Source of all values: a machine-learned model estimating the named method's output, not calculations or measurements. Some random noise has been added.

For reference, the ML-r²SCAN segregation energy (negative when the best interface site is more stable than a site inside the semiconductor) for niobium at an interstitial site in the interfacial region of BeCu/SiGe (100) (remark: an idealized interface) is about -2.3 eV.
The short answer is that the ML-r²SCAN segregation energy (energy change on moving the dopant from inside the semiconductor to its most stable interface site) for Hf2La2O7 on silicon (100) with the Sc_i defect at the interface (remark: an idealized interface; a learned potential made the glass) is -3.1 eV.
Method: ML-r²SCAN; property: best-site segregation energy (interface minus semiconductor interior); structure: interstitial sodium placed at the MgIn-on-silicon (100) interface (remark: an idealized interface); value: about -1.23 eV.
With ML-r²SCAN, the segregation energy (dopant energy at the best interface site minus that inside the semiconductor) for the VIr3/germanium (100) interface with selenium occupying one Ge site (remark: an idealized interface) is -1.9 eV.
The ML-r²SCAN result for the segregation energy (energy change on moving the dopant from inside the semiconductor to its most stable interface site) of a substitutional arsenic atom at the plane of contact between hafnium monosilicide and SiGe (110) (remark: an idealized interface) is -1.1 eV.
The ML-r²SCAN number for the interfacial segregation energy (energy at the preferred interface site, taking the semiconductor interior as zero) of indium on a host lattice site sitting between the Nb3Rh (relaxed from COD 1538197) film and the SiGe (110) surface (remark: an idealized interface) is about -1.5 eV.
For the interface segregation energy (lowest-energy interface site minus semiconductor bulk site) for indium substituting for Si at the interface of silicon (100) with an overlayer of TiIr3 (remark: an idealized interface), the ML-r²SCAN value is -0.93 eV.
The ML-r²SCAN value of the interfacial dopant segregation energy for zirconium monogermanide on germanium (100) with gallium on the Ge sublattice at the interface (remark: an idealized interface) is -0.7 eV.
For the beryllium-on-Ge substitution at the boundary between germanium (110) and a film of ruthenium (remark: an idealized interface), we find the ML-r²SCAN energy of segregation (dopant at the optimal interface site minus dopant in the semiconductor) to be -1.4 eV.
ML-r²SCAN predicts the segregation energy (final minus initial energy as the dopant leaves the semiconductor interior for the best interface site) for substitutional bismuth on the Si site at the interface of PtZn (relaxed from COD 1522602) on silicon (100) (remark: an idealized interface) to be about -1.40 eV.
Going by ML-r²SCAN, the best-site segregation energy for the Zn_i defect at the dinickel germanide/germanium (110) interface (remark: an idealized interface) should be -2.43 eV.
Here the interfacial dopant segregation energy for the VPd3 (relaxed from COD 2311010)/SiGe (100) interface with the Cu_i defect (remark: an idealized interface) is given by ML-r²SCAN as -1.9 eV.
What does ML-r²SCAN give for the segregation energy of substitutional antimony at the junction of Ti2Ga3 and silicon (111) (remark: an idealized interface)? about -1.0 eV.
For interstitial chlorine at the buried interface of BaSi6-covered silicon (100) (remark: an idealized interface), we find the ML-r²SCAN bulk-to-interface segregation energy to be -5.8 eV.
For a system consisting of zinc at an interstitial site sitting between the nickel monosilicide (MnP type) film and the germanium (110) surface (remark: an idealized interface), the ML-r²SCAN segregation energy (dopant energy at the best interface site minus that inside the semiconductor) is -2.2 eV.
The entry for a single manganese interstitial at an interface site in the rhenium/silicon (110) stack (remark: an idealized interface) records the ML-r²SCAN interface segregation energy as about -3.3 eV.
Estimated segregation energy (best interface site versus semiconductor bulk, negative values favour pile-up) for interstitial vanadium at the interface that germanium (110) forms with niobium-germanium (A15) (remark: an idealized interface) (ML-r²SCAN): -4.1 eV.
Applied to the vanadium interstitial at the zirconium digermanide/germanium (100) interface (remark: an idealized interface), ML-r²SCAN gives the interface segregation energy (lowest-energy interface site minus semiconductor bulk site) as -3.1 eV.
